Calculated results with some random noise added

Crystal	Symmetry	Case	Theory	Remark	Result
monoclinic HfO2	P21/c	C_O–S_O pair	approximate DFT-HSE06	a level of C_O–S_O may be missing	E_b (> 0 is attractive) for C_O¹⁺ + S_O⁰ -> (C_O–S_O)¹⁺ 2.11 eV
theta-Al2O3	-	Si_Al–Va_O pair	approximate DFT-HSE06	-	E_b (> 0 is attractive) for Si_Al¹⁻ + Va_O⁰ -> (Si_Al–Va_O)¹⁻ 1.36 eV
zircon-type HfSiO4	-	P_Si–P_Si pair	approximate DFT-HSE06	some electrons of P_Si–P_Si(-6) may be the host's own; P_Si–P_Si(-6) may not be converged; the host may rearrange around P_Si–P_Si(-6); some electrons of P_Si(-3) may be the host's own	E_b (> 0 is attractive) for P_Si³⁻ + P_Si³⁻ -> (P_Si–P_Si)⁶⁻ -0.88 eV
wurtzite GaN	-	Al_Ga–F_N pair	approximate DFT-HSE06	-	E_b (> 0 is attractive) for Al_Ga⁰ + F_N⁰ -> (Al_Ga–F_N)⁰ 0.71 eV
baddeleyite (ZrO2)	-	Ge_Zr–Ge_Zr pair	approximate DFT-HSE06	-	E_b (> 0 is attractive) for Ge_Zr⁰ + Ge_Zr⁰ -> (Ge_Zr–Ge_Zr)⁰ 0.11 eV
α-quartz SiO2	P3221	Hf on Si's site next to P on Si's site	approximate DFT-HSE06	Hf_Si–P_Si(-1) has rearranged away from the named sites; the host may rearrange around Hf_Si–P_Si(-1)	E_b (> 0 is attractive) for Hf_Si⁰ + P_Si¹⁻ -> (Hf_Si–P_Si)¹⁻ 1.19 eV
zinc-blende GaAs	F-43m	Be on Ga's site next to interstitial Li	approximate DFT-HSE06	-	E_b (> 0 is attractive) for E_F at midgap 0.01 eV
diamond cubic Si	-	S_Si–Te_Si pair	approximate DFT-HSE06	-	E_b (> 0 is attractive) for S_Si¹⁺ + Te_Si¹⁺ -> (S_Si–Te_Si)²⁺ 1.85 eV
beta-Ga2O3	C2/m	Zr on Ga's site next to interstitial H	approximate DFT-HSE06	-	E_b (> 0 is attractive) for Fermi level at the host's own trapped hole's level -0.36 eV
HfZrO4	Pc	La on Hf's site next to W on Hf's site, an ordered alloy	approximate DFT-HSE06	the host may rearrange around La_Hf(+2)	E_b (> 0 is attractive) for Fermi level at the host's own trapped hole's level -0.03 eV
4H-SiC	-	S_C–F_i pair	approximate DFT-HSE06	-	E_b (> 0 is attractive) for S_C¹⁺ + F_i¹⁻ -> (S_C–F_i)⁰ 1.22 eV
bixbyite In2O3	Ia-3	Ga on In's site next to Ti on In's site	approximate DFT-HSE06	-	E_b (> 0 is attractive) for neutral defects 0.03 eV